compound; space group; theory; remark; minimum lattice contribution to the thermal conductivity [W m-1 K-1]
TiCrAs2; P4_2/mcm, tetragonal; ML-r²SCAN; probably metallic, and in good metals electrons carry most of the heat; 1.0
Zr15Cl16; P-1, triclinic; ML-r²SCAN; -; 0.58
Zr2Ti2Cu2SiNi; Pm; ML-r²SCAN; probably metallic, and in good metals electrons carry most of the heat; 1.0
Y4CoS2; Cmcm, orthorhombic; ML-r2SCAN+rVV10; probably metallic, and in good metals electrons carry most of the heat; 0.78
SrCo2RuAl4; P6/mmm, hexagonal; ML-r²SCAN; probably metallic, and in good metals electrons carry most of the heat; 1.0
Y6OAl5; Cmmm, orthorhombic; ML-r²SCAN; probably metallic, and in good metals electrons carry most of the heat; 0.82
SrNbP; P4/nmm, tetragonal; ML-r2SCAN+rVV10; probably metallic, and in good metals electrons carry most of the heat; 0.56
CsMnAl; P4/nmm, tetragonal; ML-r2SCAN+rVV10; probably metallic, and in good metals electrons carry most of the heat; 0.34
Ta2Co3Ni3; Pmmm, orthorhombic; ML-r²SCAN; probably metallic, and in good metals electrons carry most of the heat; 1.3
Ba3MgZn2O9; P-3m1, trigonal; ML-r2SCAN+U; probably metallic, and in good metals electrons carry most of the heat; 1.2
LaFeRh; Imma, orthorhombic; ML-r²SCAN; probably metallic, and in good metals electrons carry most of the heat; 0.63
Fr2AmO3; Cmc2_1, orthorhombic; ML-r²SCAN; -; 0.36
SrMgF4; P4_2/mnm, tetragonal; ML-r²SCAN; -; 1.1
WNi4Pt3; C2/m, monoclinic; ML-r²SCAN; probably metallic, and in good metals electrons carry most of the heat; 1.0
Y5Au4Zn; P4/mmm; ML-r²SCAN; probably metallic, and in good metals electrons carry most of the heat; 0.53
ordered BiS0.25Se1.75; P-3m1, trigonal; ML-r2SCAN+rVV10; -; 0.36
VAlIrO6; P-31c, trigonal; ML-r²SCAN; probably metallic, and in good metals electrons carry most of the heat; 1.9
NiPd2Zn; I4/mmm, tetragonal; ML-r²SCAN; probably metallic, and in good metals electrons carry most of the heat; 0.9
MgMn4O8; C2/m, monoclinic; ML-r2SCAN+U; -; 1.5
Cs2S3; Cmc2_1, orthorhombic; ML-r2SCAN+rVV10; -; 0.30
Bi3SbAs4; Cm; ML-r2SCAN+rVV10; probably metallic, and in good metals electrons carry most of the heat; 0.39
Y4AgRu5; Pnnm, orthorhombic; ML-r²SCAN; probably metallic, and in good metals electrons carry most of the heat; 0.72
ScNi3Al2; P-3m1; ML-r²SCAN; probably metallic, and in good metals electrons carry most of the heat; 1.3
Co5Mg3; Cmmm; ML-r²SCAN; probably metallic, and in good metals electrons carry most of the heat; 1.2
Ba2MgTe3; P-3m1, trigonal; ML-r2SCAN+rVV10; -; 0.36
PdTl; P2_13, cubic; ML-r²SCAN; probably metallic, and in good metals electrons carry most of the heat; 0.43
Y7Hf4Co10NiPd42; F-43m, cubic; ML-r²SCAN; probably metallic, and in good metals electrons carry most of the heat; 0.81
La5Cu19P12; P-62m, hexagonal; ML-r²SCAN; probably metallic, and in good metals electrons carry most of the heat; 1.0
BaY2Mn6; P6/mmm, hexagonal; ML-r²SCAN; probably metallic, and in good metals electrons carry most of the heat; 0.60
SrSn4; Cmcm; ML-r²SCAN; probably metallic, and in good metals electrons carry most of the heat; 0.38
CuTiO3; P-1; ML-r²SCAN; -; 1.6
YMo2SiC; Cmcm, orthorhombic; ML-r²SCAN; probably metallic, and in good metals electrons carry most of the heat; 1.2